Machine-learning estimates, not calculations

surrogate HSE gives the vacancy-beryllium pair (V(O)–Beᵢ) in α-aluminium oxide an association energy (V(O)²⁻ + Beᵢ⁰ → (V(O)-Beᵢ)²⁻, positive means attraction) of 2.35 eV.
surrogate HSE predicts that the beryllium-tin pair (Be(Si)–Sn(Si)) in low quartz (silicon dioxide) (remark: shallow levels aren't counted) has a (-/0) CTL above the VBM of 2.45 eV.
surrogate r²SCAN predicts that Sc migration by the vacancy mechanism in SiC [P63mc] (4H, on C's site, paired with a vacancy of C, charge -2) has a migration barrier of 4.17 eV.
ML-predicted r²SCAN predicts that Lu migration by the interstitial mechanism in HfO2 [Pca21] (polar orthorhombic, charge +3) has a migration barrier of 2.47 eV.
ML-estimated HSE predicts that interstitial Be next to interstitial K in wurtzite GaN [P63mc] has an association energy (neutral defects, positive means attraction) of -0.11 eV.
ML-HSE gives Ba on Al's site next to S on N's site in wurtzite AlN [P63mc] (remark: shallow levels aren't counted) a (+/2+) CTL above the VBM of 0.67 eV.
surrogate HSE predicts that Al on Zr's site next to Sn on Zr's site in monoclinic ZrO2 [P21/c] has an association energy (Al(Zr)⁻ + Sn(Zr)²⁻ → (Al(Zr)-Sn(Zr))³⁻, positive means attraction) of 0.13 eV.
surrogate r²SCAN predicts that palladium hopping between interstitial positions in zincblende zinc(II) selenide (singly positive) has a migration barrier of 0.26 eV.
estimated HSE predicts that the niobium-tin pair (Nb(Si)–Sn(Si)) in β-silicon nitride [P6₃/m] has an association energy (neutral defects, positive means attraction) of 0.13 eV.
ML-estimated r²SCAN predicts that zinc hopping between interstitial positions in diamond-cubic carbon (doubly positive) has a migration barrier of 1.17 eV.
ML-HSE predicts that Mg on Ga's site next to interstitial C in CuAu-I ordered InGaAs2 [P-4m2] (an ordered alloy) has an association energy (Mg(Ga)⁻ + Cᵢ⁰ → (Mg(Ga)-Cᵢ)⁻, positive means attraction) of 0.41 eV.